Estimates, from a fitted model

Columns: ML-estimated Young modulus [GPa]; ML-estimated formation enthalpy [eV/atom]; ML-estimated Debye temperature θ_D [K]
AlB is 209, -0.12, 740
HfNbO5ScTaTi is 246, -2.8, 430
BiAs3O9 is 108, -1.4, 360
Fe3.62Si0.38N0.86 is 207, -0.18, 430
NVZr is 300, -1.3, 540
Hf4TiP4C is 250, -1.4, 420
Zr9Be2Co12C19 is 285, -0.42, 590
Hf3Zr2V2N is 164, -0.60, 260
BaHf2N2O2 is 185, -2.7, 340
Rh0.108Nb0.432Fe0.3Al0.16 is 227, -0.32, 400
Sr0.1808Zn0.61Fe2.0792O4 is 178, -1.8, 540